| Formula | Space group | Functional | Predicted lowest direct bandgap including spin-orbit interaction [eV] |
|---|---|---|---|
| monoclinic AlCuSrS3 | P2_1/m, No. 11 | ML-DFT-HSE06 | 2.0 |
| trigonal CsSbMgBr6 | P312, No. 149 | ML-r2SCAN+rVV10 | 3.0 |
| AgAuBr2 | C2/m | ML-DFT-HSE06 | 2.9 |
| monoclinic Na2KSb3N6 | P2_1, No. 4 | ML-r2SCAN+rVV10 | 1.7 |
| trigonal SrZn2Fr3F9 | P-3m1, No. 164 | ML-DFT-r2SCAN | 5.3 |
| CsTl2SeCl | P21/m | ML-r2SCAN+rVV10 | 1.4 |
| triclinic Bi4AgLiCl14 | P-1, No. 2 | ML-r2SCAN+rVV10 | 2.2 |
| RbZrTiN3 | Cmcm | ML-DFT-r2SCAN | 1.3 |
| Cd3Pb9S8O4 | P3m1 | ML-r2SCAN+rVV10 | 1.2 |
| rhombohedral In3Te2Au3Se13 | R3m, No. 160 | ML-r2SCAN+rVV10 | 0.6 |
| rhombohedral Y2InSbBr6 | R3, No. 146 | ML-DFT-HSE06 | 2.5 |
| monoclinic Tl2PbO6 | C2/c, No. 15 | ML-DFT-HSE06 | 0.9 |
| tetragonal GaAl2As3 | I-4m2, No. 119 | ML-DFT-HSE06 | 2.0 |
| BaGe(ScO3)2 | R-3 | ML-DFT-r2SCAN | 4.8 |
| tetragonal Y3Ca2F13 | P4/mcc, No. 124 | ML-DFT-HSE06 | 9.1 |
| orthorhombic C2H7IN6 | Pna2_1, No. 33 | ML-r2SCAN+rVV10 | 3.4 |
| cubic MoMgRa2S6 | Fm-3m, No. 225 | ML-DFT-r2SCAN | 0.3 |
| triclinic B16H12V2O4CaS | P-1, No. 2 | ML-DFT-HSE06 | 2.1 |
| triclinic GaB2O4Br | P-1, No. 2 | ML-DFT-r2SCAN | 4.5 |
| CeZr3VGa3Te2O13 | R-3m | ML-DFT-HSE06 | 1.0 |
| monoclinic C4H12F4Tl2Te | P2_1/c, No. 14 | ML-DFT-HSE06 | 3.8 |
| monoclinic SrAgYS3 | C2/m, No. 12 | ML-DFT-HSE06 | 1.7 |
| cubic LuKCs2Cl6 | Fm-3m, No. 225 | ML-DFT-HSE06 | 6.6 |
| RaPtPoO6 | P312 | ML-DFT-r2SCAN | 1.4 |
| tetragonal KHBr2 | I4/mcm, No. 140 | ML-DFT-HSE06 | 5.7 |
| ScSbS3 | C2/m | ML-DFT-HSE06 | 1.8 |
| BaBeIn2Te4S | P-42m | ML-DFT-HSE06 | 1.4 |
| rhombohedral HfHSI | R3m, No. 160 | ML-r2SCAN+rVV10 | 2.5 |
| tetragonal GaCoTeO6 | P4_2nm, No. 102 | ML-GW (G0W0 from r2SCAN) | 2.8 |
| ZnTiO3 | C2/m | ML-GW (G0W0 from r2SCAN) | 5.1 |
| tetragonal ordered InSb0.5P0.5 | P-4m2, No. 115 | ML-DFT-HSE06 | 0.2 |
| monoclinic Hf8H22I6N2Pb | P2_1/c, No. 14 | ML-DFT-HSE06 | 1.8 |